Estimates for ideal, clean interfaces

ML-predicted r²SCAN+rVV10 gives Ce(001) bonded to MoSi2(001) (remark: this method has passed no lab check, and failed one on pairs that react) a work of interfacial separation per unit area of 3.4 J/m².
ML-predicted r²SCAN+rVV10 gives Zr2Se(100) (Pnnm) with an YSi2(11-20) (P6/mmm) overlayer an interface separation energy of 1.4 J/m².
ML-predicted r²SCAN+rVV10 gives MgBe2N2(10-11) (P-3m1) with a Co2MnGa(100) (Fm-3m) overlayer (remark: this method failed a lab check: work of separation) an interface separation energy of 1.8 J/m².
ML-predicted r²SCAN+rVV10 gives BeSe(110) (F-43m) with an Er2O2Se(01-11) (P-3m1) overlayer an interface separation energy of 0.8 J/m².
ML-predicted r²SCAN+rVV10 predicts that P21/c ZnAs2(100) on I4/mmm Sr3Ti2O7(001) has an interface separation energy of 0.5 J/m².
ML-predicted r²SCAN+rVV10 predicts that MgTe(10-10) (P63mc) with a ZrPtGe(001) (Pnma) overlayer (remark: this method failed a lab check: work of separation) has an interface separation energy of 1.1 J/m².
ML-predicted r²SCAN+rVV10 gives R-3m LiPb(10-11) on Fm-3m Au(100) an interface separation energy of 2 J/m².
ML-predicted r²SCAN+rVV10 predicts that I4/mcm Ir3Si(001) on P63/mcm Nb5N6(10-10) has an interface separation energy of 4.7 J/m².
ML-predicted r²SCAN+rVV10 predicts that Fd-3m Ge(110) on R-3m KHoS2(10-14) has an interface separation energy of 0.6 J/m².
ML-predicted r²SCAN+rVV10 predicts that AlInN2(100) (Pmc21) [wurtzite (11-20)] with a Co2MnAl(100) (Fm-3m) overlayer (remark: this method failed a lab check: work of separation) has an interface separation energy of 3 J/m².
ML-predicted r²SCAN+rVV10 gives NiAl(110) (Pm-3m) with a Fe3C(110) (Pnma) overlayer an interface separation energy of 3.2 J/m².
ML-predicted r²SCAN+rVV10 predicts that R32 Ni3S2(10-11) on P63/mmc Mg(10-11) has an interface separation energy of 1.6 J/m².
ML-predicted r²SCAN+rVV10 gives BaSrTi2O6(100) (I4mm) [perovskite (110)] with a NbAs(103) (I41md) overlayer (remark: this method failed a lab check: work of separation) an interface separation energy of 1 J/m².
ML-predicted r²SCAN+rVV10 predicts that P63/mcm Zr5Si3(10-10) on Fm-3m RbCl(110) (remark: this method failed a lab check: work of separation) has an interface separation energy of 0.7 J/m².
ML-predicted r²SCAN+rVV10 predicts that Ca2ZnN2(110) (I4/mmm) with a DyH2(111) (Fm-3m) overlayer (remark: this method failed a lab check: work of separation) has an interface separation energy of 1.1 J/m².
ML-predicted r²SCAN+rVV10 gives CsPbBr3(010) (Pnma) with a CuS2(110) (Pa-3) overlayer (remark: this method failed a lab check: work of separation) an interface separation energy of 0.3 J/m².
ML-predicted r²SCAN+rVV10 gives Sc3InN(100) (Pm-3m) with a V3B2(110) (P4/mbm) overlayer an interface separation energy of 3.3 J/m².
ML-predicted r²SCAN+rVV10 gives CoAl(110) bonded to quartz-type GeO2(0001) (remark: this method failed a lab check: a work of adhesion's change between two substrates) a work of interfacial separation per unit area of 0.4 J/m².
ML-predicted r²SCAN+rVV10 gives SnS2(0001) (P-3m1) with a Pt3Si(10-1) (C2/m) overlayer (remark: this method failed a lab check: work of separation) an interface separation energy of 0.6 J/m².
ML-predicted r²SCAN+rVV10 predicts that ScAlN2(010) (Pmc21) [wurtzite (10-10)] with a PdCoO2(01-12) (R-3m) overlayer (remark: this method failed a lab check: work of separation) has an interface separation energy of 1.7 J/m².
ML-predicted r²SCAN+rVV10 gives Co2Si(101) (Pnma) with a Hf3AlN(001) (Cmcm) overlayer an interface separation energy of 4.5 J/m².
ML-predicted r²SCAN+rVV10 predicts that AgAlSe2(110) (I-42d) with an Ir(111) (Fm-3m) overlayer (remark: this method failed a lab check: work of separation) has an interface separation energy of 2 J/m².
ML-predicted r²SCAN+rVV10 gives Ir(100) (Fm-3m) with a TiSi2(021) (Cmcm) overlayer an interface separation energy of 5 J/m².
ML-predicted r²SCAN+rVV10 predicts that Fm-3m Rb2PbCl6(110) on R-3c Ba3W2O9(01-12) has an interface separation energy of 0.2 J/m².
ML-predicted r²SCAN+rVV10 predicts that RuO2(100) (P42/mnm) with a Zr5Te4(100) (I4/m) overlayer has an interface separation energy of 3.2 J/m².
ML-predicted r²SCAN+rVV10 gives LaMg3(111) (Fm-3m) with a W(111) (Im-3m) overlayer an interface separation energy of 3.2 J/m².
ML-predicted r²SCAN+rVV10 predicts that SnO2(110) (P42/mnm) with a Nb4N5(100) (I4/m) overlayer (remark: this method failed a lab check: work of separation) has an interface separation energy of 2.2 J/m².
ML-predicted r²SCAN+rVV10 gives Ti5Te4(110) (I4/m) with a Gd2BiO2(101) (I4/mmm) overlayer an interface separation energy of 1.3 J/m².
ML-predicted r²SCAN+rVV10 predicts that LaPt2(111) (Fd-3m) with a Ta2AlC(0001) (P63/mmc) overlayer has an interface separation energy of 3.7 J/m².
ML-predicted r²SCAN+rVV10 gives Hf(10-10) (P63/mmc) with a NiGe(001) (Pnma) overlayer an interface separation energy of 3.8 J/m².
ML-predicted r²SCAN+rVV10 gives P21212 Pd7Se4(010) on Fm-3m KI(100) (remark: this method failed a lab check: work of separation) an interface separation energy of 0.6 J/m².
ML-predicted r²SCAN+rVV10 predicts that FeF2(110) (P42/mnm) with a TiW(110) (Fd-3m) [bcc (110)] overlayer (remark: this method failed a lab check: work of separation) has an interface separation energy of 2.1 J/m².